Properties predicted by machine learning for real and hypothetical materials (not simulated directly):

Rb2Li2P2Se6 (#12)
functional: ML-GW (G₀W₀@r2SCAN)
estimated bandgap: 3.39 eV

(11-20) La2AgGa3 surface (#166)
functional: ML-r2SCAN+rVV10
WF: 3.62 eV

GaSb/In0.375Al0.5625Ga0.0625As0.9375P0.0625 interface, (001) orientation, at the in-plane lattice constant of Al0.5625Ga0.4375Sb
functional: ML-HSE06 + spin-orbit coupling
remark: this method failed a lab check
conduction band offset of the second layer with respect to the first layer: -0.23 eV

RbYGeS3 (#11), F at the S position, in the growth that favours it most
functional: ML-r2SCAN+rVV10 with HSE06 band edges
remark: further charges may be stable
ΔH_f (E_F = E_VBM + E_g/2): 0.97 eV

Zn2GaO2N (#36), Sn at the N position
functional: ML-r2SCAN with HSE06 band edges
remark: further charges may be stable
(0/+1) CTL above the VBM: 1.84 eV

Co2MnSi(111) [Fm-3m]/Mo2B(101) [I4/mcm] stack, fit 2
functional: ML-r2SCAN+rVV10
remark: this method failed a lab check
W_sep: 5.61 J/m2

Sr4AlGa7Ru24 (#123)
functional: ML-DFT-r2SCAN
ħω_p: 3.06 eV

(010) diboron triselenide surface (#60), from the bulk band edges
functional: ML-DFT-r2SCAN
ionisation energy: 5.38 eV

(100) LiTa3Os4 surface (#123)
functional: ML-RPBE
ΔE_OOH* (RPBE): 2.04 eV

Fe–Ta–B glass (35 at.% Fe, 32 at.% Ta and 33 at.% B)
functional: ML-DFT-r2SCAN
remark: a learned potential made the glass
formation energy relative to the pure elements: -0.14 eV/atom

Ag2CdSiS4 (I-4)
functional: ML-DFT-r2SCAN
m_h: 1.44 m_e

(12-30) Cu10Si3 surface (#176)
functional: ML-DFT-PBEsol
WF: 4.87 eV

AlAs1−xSbx (x = 0.5)/InxAl1−xP (x = 0.5625) interface, (001) orientation, at the in-plane lattice constant of Si
functional: ML-HSE06 + spin-orbit coupling
remark: this method failed a lab check
conduction band offset of the second layer with respect to the first layer: 0.13 eV

PbZrO4 (#139)
functional: ML-DFT-HSE06
estimated bandgap: 2.41 eV

Zr4Ta2Al3Ga6Os3 (#8)
functional: ML-DFT-r2SCAN
B_0: 162 GPa

InAs/GaAs1−xSbx (x = 0.3125) interface, (110) orientation, at the in-plane lattice constant of InP
functional: ML-HSE06 + spin-orbit coupling
remark: this method failed a lab check
valence band offset of the first layer with respect to the second layer: -0.14 eV

La2NiSi (P21/m)
functional: ML-DFT-r2SCAN
estimated bandgap: 0.00 eV

B12H9Br2IAs2Zn (#2)
functional: ML-DFT-HSE06
estimated bandgap: 3.89 eV

NiGa on InAlAs2(001)
functional: ML-DFT-r2SCAN
interfacial energy per unit area (γ_int): 0.95 J/m2

(001) barium disilicate surface (#64)
functional: ML-RPBE
E_ads(S) from RPBE: 1.64 eV

manganous carbonate (#13)
functional: ML-DFT-HSE06
estimated bandgap: 5.35 eV

ZnAl2SiSb4 (I-42m)
functional: ML-DFT-r2SCAN
shear modulus μ: 33.7 GPa

Ra2ZnGe12O27 (#5)
functional: ML-DFT-HSE06
estimated bandgap: 4.81 eV

P213 CoSi(111) on P3221 SiO2(10-10)
functional: ML-r2SCAN+rVV10 with HSE06 band edges
remark: this method failed a lab check
n-SBH: 3.73 eV

(1-10) Ti2ZnCoO8 surface (#1)
functional: ML-r2SCAN+U
ionisation energy: 6.99 eV

amorphous MgZrOx (Mg:Zr = 55:45)
functional: ML-r2SCAN+rVV10
remark: a learned potential made the glass
Young's modulus: 134 GPa

amorphous Hf52Si27Lu21 oxide
functional: ML-r2SCAN+rVV10
remark: a learned potential made the glass
mass per unit volume: 7.47 g/cm^3

aluminium tetraoxycarbide (#36), Si at the Al position
functional: ML-DD-RSH-CAM
remark: further charges may be stable
(0/+1) CTL above the VBM: 5.85 eV

K6MnF12 (#148)
functional: ML-r2SCAN+U
remark: without LO-TO splitting
highest optical phonon frequency at Γ: 567 cm-1

CaMn4Cu3B8O24 (#2)
functional: ML-DFT-r2SCAN
m_h: 6.9 m_e

ordered MgTe0.5Se0.5 (#8), Sb at the Te position, in the growth that favours it most
functional: ML-r2SCAN+rVV10 with HSE06 band edges
remark: further charges may be stable
ΔH_f (E_F = E_VBM + E_g/2): 1.02 eV

MoO3(100) (molybdite structure)–Tl(0001) interface
functional: ML-r2SCAN+rVV10 with HSE06 band edges
n-SBH: 0.43 eV